Compound  Symmetry  Theory  Remark  Result
InGaAs (In content 25%)/InP heterojunction on a (001) In₀.₃₁₂₅Ga₀.₆₈₇₅P substrate  -  ML-HSE06+SOC  this method failed a lab check  electron barrier from the first layer into the second 0.06 eV
Al₂Zn₂S₅  P2₁2₁2₁  ML-r²SCAN+rVV10  without LO-TO splitting  highest zone-center phonon frequency 509 cm-1